Machine-learning estimates, not calculations

Compound	Space group	Case	Theory	Remark	Result
Ga2O3	No. 12	interstitial vanadium diffusion, β-phase, q=+5	ML-r²SCAN	-	migration barrier 1.1 eV
MgO	Fm-3m	As on O's site next to Li on Mg's site	surrogate HSE06	shallow levels aren't counted	ε(+1/0) − Ev 1.85 eV
hexagonal La2O3	P-3m1	C on La's site next to C on O's site	surrogate HSE06	-	pairing energy (energy released on pairing) for Fermi energy at the conduction band edge 0.15 eV
rhombohedral LaAlO3	R-3c	Sr on La's site next to interstitial F	ML-predicted HSE06	-	pairing energy (energy released on pairing) for Sr_{La}^-1 + F_{i}^0 -> (Sr_{La}-F_{i})^-1 0.27 eV
monoclinic HfO2	No. 14	Ag_{Hf}-Nb_{Hf} complex	ML-predicted HSE06	shallow levels aren't counted	ε(0/−1) − Ev 1.47 eV
alpha-quartz GeO2	No. 152	N_{O}-Sr_{Ge} complex	estimated HSE06	-	pairing energy (energy released on pairing) for neutral pair from neutral constituents 2.17 eV
4H-SiC	P63mc	interstitial Cl next to interstitial Li	ML-HSE06	-	pairing energy (energy released on pairing) for neutral pair from neutral constituents 2.67 eV
zircon (ZrSiO4)	-	Al_{Si}-C_{i} complex	surrogate HSE06	-	pairing energy (energy released on pairing) for Al_{Si}^-1 + C_{i}^-1 -> (Al_{Si}-C_{i})^-2 -0.16 eV
α-Al2O3	R-3c	I on O's site next to Zn on Al's site	ML-predicted HSE06	shallow levels aren't counted	ε(+4/+3) − Ev 0.2 eV
AlN	-	La_{Al}-Mo_{Al} complex	ML-predicted HSE06	-	pairing energy (energy released on pairing) for La_{Al}^0 + Mo_{Al}^-1 -> (La_{Al}-Mo_{Al})^-1 0.42 eV
Si	-	W_{Si}-Na_{i} complex	surrogate HSE06	shallow levels aren't counted	ε(+1/0) − Ev 1.05 eV
HfZrO4	No. 7	P_{Zr}-Sb_{Hf} complex, an ordered alloy	ML-estimated HSE06	shallow levels aren't counted	ε(+2/0) − Ev 3.73 eV
SnO	P4/nmm	Si migration by the interstitial mechanism, tetragonal, charge +4	ML-estimated r²SCAN	-	migration barrier 1.35 eV
rutile TiO2	P42/mnm	C on O's site next to S on O's site	surrogate HSE06	-	pairing energy (energy released on pairing) for neutral pair from neutral constituents 0.79 eV
wurtzite GaN	P63mc	Cd on Ga's site next to interstitial Co	ML-estimated HSE06	-	pairing energy (energy released on pairing) for neutral pair from neutral constituents 3.48 eV
baddeleyite (ZrO2)	-	Ge_{Zr}-Si_{Zr} complex	ML-estimated HSE06	shallow levels aren't counted	ε(0/−2) − Ev 3.73 eV
ZnO	-	S_{O}-Te_{O} complex	ML-estimated HSE06	-	pairing energy (energy released on pairing) for S_{O}^0 + Te_{O}^+1 -> (S_{O}-Te_{O})^+1 0.4 eV
beta-Si3N4	P63/m	C on N's site next to Fe on Si's site	surrogate HSE06	-	pairing energy (energy released on pairing) for C_{N}^0 + Fe_{Si}^-1 -> (C_{N}-Fe_{Si})^-1 0.54 eV
α-quartz SiO2	-	Sn_{Si}-v_{O} complex	ML-predicted HSE06	-	pairing energy (energy released on pairing) for Fermi energy at the valence band edge 1.24 eV
rutile SnO2	P42/mnm	Mg on Sn's site next to interstitial H	ML-HSE06	-	pairing energy (energy released on pairing) for Mg_{Sn}^-2 + H_{i}^+1 -> (Mg_{Sn}-H_{i})^-1 1.41 eV
2H-WSe2	P63/mmc	Al on W's site next to Nb on W's site	ML-HSE06	-	pairing energy (energy released on pairing) for Al_{W}^-2 + Nb_{W}^-1 -> (Al_{W}-Nb_{W})^-3 -0.91 eV
In2O3	No. 206	interstitial Sb (Sb_{i}) diffusion, bixbyite, q=+1	surrogate HSE06	-	migration barrier 0.99 eV
cubic Sc2O3	Ia-3	Re on Sc's site next to Zr on Sc's site	ML-HSE06	-	pairing energy (energy released on pairing) for neutral pair from neutral constituents 0.7 eV
C	Fd-3m	interstitial Li next to interstitial Na	ML-estimated HSE06	shallow levels aren't counted	Ec − ε(+1/0) 1.92 eV